Surrogate-model predictions

Fm-3m TiN(100) on Immm Sr2PdO3(001) by ML-estimated r²SCAN+rVV10 (remark: this method failed a lab check: work of separation) → ideal work of separation (W_sep) 0.99 J m-2
orthorhombic Ag2SO4(001)/tetragonal Rb2HgO2(001) by ML-estimated r²SCAN+rVV10 → ideal work of separation (W_sep) 0.4 J m-2
P4/nmm ThOSe(001) on C2/c NdB3O6(10-1) by ML-estimated r²SCAN+rVV10 → ideal work of separation (W_sep) 0.39 J m-2
orthorhombic Ni3B(010)/trigonal Ti3O(0001) by ML-estimated r²SCAN+rVV10 → ideal work of separation (W_sep) 5.76 J m-2
fcc Cu(110)/cubic Ir(111) by ML-estimated r²SCAN+rVV10 → ideal work of separation (W_sep) 3.9 J m-2
hexagonal WC(10-10)/monoclinic Pt3Si(110) by ML-estimated r²SCAN+rVV10 → ideal work of separation (W_sep) 3.51 J m-2
cubic Ba3SnO(110)/monoclinic Pt3Si(10-1) by ML-estimated r²SCAN+rVV10 → ideal work of separation (W_sep) 2.24 J m-2
cubic AlSb(100)/tetragonal Ba2SnO4(001) by ML-estimated r²SCAN+rVV10 → ideal work of separation (W_sep) 1.39 J m-2
orthorhombic Ca2Ge(100)/zircon-type ZrSiO4(110) by ML-estimated r²SCAN+rVV10 → ideal work of separation (W_sep) 0.77 J m-2
Pnma PdSi(101) on Fddd TiSi2(010) by ML-estimated r²SCAN+rVV10 → ideal work of separation (W_sep) 2.54 J m-2
cubic SrN2O6(100)/defect chalcopyrite ZnAl2Se4(001) by ML-estimated r²SCAN+rVV10 → ideal work of separation (W_sep) 0.43 J m-2
La(111)–MoB(110) interface by ML-estimated r²SCAN+rVV10 (remark: this method has passed no lab check, and failed one on pairs that react) → separation work 3.06 J m-2
Fe(110)–Sr-terminated SrHfO3(010) interface by ML-estimated r²SCAN+rVV10 (remark: this method failed a lab check: a work of adhesion's change between two substrates) → separation work 1.45 J m-2
cubic Laves phase ZrW2(111)/orthorhombic YGe3(010) by ML-estimated r²SCAN+rVV10 → ideal work of separation (W_sep) 4.47 J m-2
tetragonal ZrSiSe(001)/C15 PrPt2(100) by ML-estimated r²SCAN+rVV10 → ideal work of separation (W_sep) 1.23 J m-2
CrSi2-type NbGe2(0001)/cubic ScPt3(111) by ML-estimated r²SCAN+rVV10 → ideal work of separation (W_sep) 3.79 J m-2